Estimates, from a fitted model

For each compound: ML-estimated Debye temperature [kelvins]; ML-estimated melting temperature T_m [K]; ML-estimated enthalpy of formation from the elements [eV/at.]; ML-estimated thermal conductivity [W/(m K)]
I4/mmm ErO₄V₈: 471 2100 -1.56 9.1
Fm-3c Be₁₃Sr: 943 1800 -0.04 40.1
Ge₄HoMo: 341 1400 -0.43 9.1
P3₁21 BaCa₀.₄Cu₀.₆O₂: 338 1800 -2.38 1.62
Al3Fe5: 488 1600 -0.23 19.4
I4mm Ge₃RhYb: 243 1300 -0.65 14.0
Bi4ScCl8: 150 680 -1.20 0.68
Nb₀.₄₉Mo₀.₅₁: 366 2600 -0.13 136